Every entry in this file is a machine-learned estimate of what the listed functional would return, not a calculated or measured result. Some random noise has been added.

Turning to an interface between Pb and Si(100) containing Mg on the Si sublattice (remark: an idealized interface), the ML-estimated r²SCAN dopant segregation energy amounts to about -2.25 eV.
This section concerns the complex formed when the O interstitial joins a monovacancy with three As substituted in its first shell in diamond cubic Si (No. 227), whose incremental binding energy (separate cluster and interstitial minus the combined complex, all neutral) in ML-estimated HSE06 is 1.4 eV.
For the Na-Si pair (NaIn–SiIn) in indium phosphide, the ML-estimated HSE06 binding energy (positive if bound) for neutral defects is 2.0 eV.
The relaxed separation work that ML-estimated r2SCAN+rVV10 assigns to caesium chloride-type RuSi(110) coated with Sn(100), with an amount of Si equivalent to 0.62 ML at the boundary (remark: this method has passed no lab check, and failed one on pairs that react) is about 1.4 J m⁻².
Using ML-estimated r²SCAN, we find that the relaxed separation work (lower of the values for leaving the impurity on the film or on the substrate) for the Cu(001)/W5Si3-type W5Si3(101) stack with a sheet density of 1.2e15 N atoms per cm² between the layers (remark: not checked against measurements) is 1.4 J m⁻².
